Estimated by a model fitted to DFT

Task: estimate the surrogate r²SCAN+rVV10 result for Fm-3m YN(100) on Fm-3m PbTe(100).
Answer: work of separation 0.6 J/m²

Q: What does surrogate r²SCAN+rVV10 give for Fm-3m TbAs(100) on C2/m Y2Si2O7(110) (remark: this method failed a lab check: work of separation)?
A: The work of separation is 0.9 J/m².

Q: What does surrogate r²SCAN+rVV10 give for Pm-3m SmRh(111) on F-43m NbRuSb(110) (remark: this method failed a lab check: work of separation)?
A: The work of separation is 3.1 J/m².

Q: What does surrogate r²SCAN+rVV10 give for Pm-3m LuPd(100) on R3m InSe(0001) (remark: this method failed a lab check: work of separation)?
A: The work of separation is 2.2 J/m².

Task: estimate the surrogate r²SCAN+rVV10 result for a R-3m PdCoO₂(01-12)/I-4 Zr₃Te(101) junction.
Answer: work of separation 3.7 J/m²

Task: estimate the surrogate r²SCAN+rVV10 result for a P4₂/nmc HfO₂(101)/Immm CsS(011) junction.
Answer: work of separation 0.4 J/m²

Q: What does surrogate r²SCAN+rVV10 give for a Fm-3m Pt(110)/P-43m Cu₃VS₄(110) junction (remark: this method failed a lab check: work of separation)?
A: The work of separation is 2 J/m².

Task: estimate the surrogate r²SCAN+rVV10 result for P6/mmm YCu5(11-21) on P6/mmm ScB2(10-11).
Answer: work of separation 3 J/m²